We used a machine-learned model to estimate what the named method would give for every value below; these are not calculations or measurements. Some random noise has been added.

The estimated HSE06 pair stabilization energy (energy saved by combining two neutral defects into a neutral complex) for S at a site normally held by O in the first coordination shell of Zn at an interstitial site in rutile TiO2 is about 0.2 eV.
The value we adopt for the estimated HSE06 defect-pair binding energy of a pair of adjacent defects in CeO2 (Fm-3m) comprising Re on the Ce sublattice and a single F interstitial (remark: all defects neutral) is 1.2 eV.
What does estimated HSE06 give for the pair binding energy (energy of the isolated neutral defects minus that of the neutral pair) of bulk 2H-MoS2 containing substitutional Ca on the Mo site and Pt on the Mo sublattice as nearest neighbours? 0.6 eV.
Estimated defect-defect binding energy for the B_i defect and the S_C substitutional defect on neighbouring sites in 4H-SiC (remark: all defects neutral) (estimated HSE06): 0.23 eV.
The estimated HSE06 value of the binding energy (drop in energy from two distant neutral defects to one neutral pair) for an extra Ru atom between lattice sites and a single Se atom replacing O on neighbouring sites in wurtzite ZnO is 0.4 eV.
